Surrogate-model predictions

bulk 2H-MoS2, Re occupying one Mo site immediately neighbouring one Fe atom in an interstitial position / surrogate HSE06 / binding energy of the 0 complex 0.23 eV
diamond (C), Au_C substitutional defect directly beside one F atom in an interstitial position / ML-HSE06 / stabilization energy of the pair in Au_C(-2) + F_i(-1) → Au_C–F_i(-3) -0.34 eV
α-Al2O3 in R-3c, complex of Be on the Al site and La replacing an Al atom / ML-predicted HSE06 / binding energy evaluated at the conduction band's bottom 0.38 eV
cubic Y2O3 in Ia-3, extra, interstitial N atom beside an Ag atom occupying an Y site / surrogate HSE06 / binding energy (positive if they attract) (Ag_Y(-2) + N_i(0) → Ag_Y–N_i(-2)) 0.7 eV
zinc-blende InP in F-43m, Hf on the In sublattice in the first coordination shell of the Cl interstitial / ML-HSE06 / charge-conserving binding energy for Hf_In(+1) + Cl_i(-1) → Hf_In–Cl_i(0) 0.61 eV
bixbyite In2O3 in Ia-3, Ti on the In sublattice paired with Si substituting for In at nearest-neighbour distance / surrogate HSE06 / binding energy evaluated at mid-gap -0.03 eV
α-quartz SiO2, substitutional C on the O sublattice paired with a Cr interstitial / ML-estimated HSE06 / binding energy for C_O(0) + Cr_i(+2) → C_O–Cr_i(+2) 2.04 eV
4H-SiC, nearest-neighbor pair of Zr replacing a C atom and Ta substituting for C / estimated HSE06 / energy released by the reaction Ta_C(-1) + Zr_C(0) → Ta_C–Zr_C(-1) 0.66 eV
β-Ga2O3 in C2/m, 1NN complex of substitutional Al on the Ga site with the K_i defect / ML-predicted HSE06 / binding energy of the neutral pair 0.07 eV
α-Ge, O substituting for Ge immediately neighbouring one Cr atom in an interstitial position / ML-estimated HSE06 / reaction energy gain for O_Ge(0) + Cr_i(+1) → O_Ge–Cr_i(+1) 1.6 eV
diamond cubic Si in Fd-3m, iron interstitial beside a Cr_i interstitial / surrogate HSE06 / binding energy for E_F pinned at the conduction band's bottom 0.56 eV
zinc-blende GaAs in F-43m, complex of Ca substituting for Ga and a Cl atom occupying an As site / estimated HSE06 / defect-pair binding energy for Ca_Ga(-1) + Cl_As(0) → Ca_Ga–Cl_As(-1) 0.79 eV